* LiBr(100) [Fm3̄m] with a BaAgP(0001) [P6₃/mmc] overlayer: ML-r2SCAN+rVV10 with HSE06 band edges VBO (BaAgP − LiBr) 5.40 eV
* BaKI₁₀ (Pmmm): ML-DFT-r2SCAN electron-phonon resistivity at 300 K 65 μΩ cm
* MgTa2N3 (P63/mcm), interstitial Co: an ML model of the study of a defect (r2SCAN, against HSE06's band edges) (remark: further charges may be stable) E_form (mid-gap Fermi level, growth conditions favoring the defect) 7.95 eV
* Nb₂Se(001) [C2/m]/Nb₂O₅(100) [C2/c] Schottky contact: ML-r2SCAN+rVV10 with HSE06 band edges (remark: this method failed a lab check) n-type Schottky barrier 0.25 eV
* Mg3HfNi4 (P4/mmm), (100) surface: ML-DFT-r2SCAN r2SCAN-calculated sulfur adsorption energy ΔE_S -3.05 eV
* interface between CuPd(110) and BaO-terminated cubic perovskite-type BaTiO₃(001): ML-r2SCAN+rVV10 with HSE06 band edges n-type Schottky barrier 1.97 eV
* C₈H₁₆N₂O₄ (P4̄): ML-DFT-HSE06 ion-clamped dielectric constant 2.43
* strontium cyanamide (R3̄m), Ni_Sr center: ML-DFT-HSE06 (remark: further charges may be stable) acceptor level (−1/0) above Ev 2.72 eV
* Cd₄SrBa₃F₁₆ (R3m): ML-DFT-HSE06 estimated energy band gap 6.26 eV
* SrBa₄Cl₁₀ (I4/m): ML-r2SCAN+rVV10 conduction-band effective mass 0.95 m_0
* Ba4AsSe2Br (Cmmm), neutral Br vacancy, Br-rich: ML-r2SCAN+rVV10 E_form 4.39 eV
* Ir9OsCu2 (P-3m1), (10-12) surface: ML-DFT-r2SCAN WF 5.36 eV
* amorphous Bi₀.₆₃Ti₀.₃₇O₁.₆₉: ML-r2SCAN with HSE06's shift (remark: a learned potential made the glass; this method failed a lab check) estimated Tauc-plot optical bandgap 3.51 eV
* Bi₂O₅Ge (Aem2), Vac_Bi center: ML-DFT-HSE06 (remark: further charges may be stable) donor level (0/+1) above Ev 1.01 eV
* Al₂InZr₂ (Fdd2): ML-DFT-r2SCAN unscreened plasma frequency 2.98 eV
* GaAs–AlGaAs (Al content 25%) heterointerface, pseudomorphic on AlAs₀.₉₃₇₅P₀.₀₆₂₅(001): ML-HSE06+SOC (remark: this method failed a lab check) CBO (Al₀.₂₅Ga₀.₇₅As − GaAs) 0.17 eV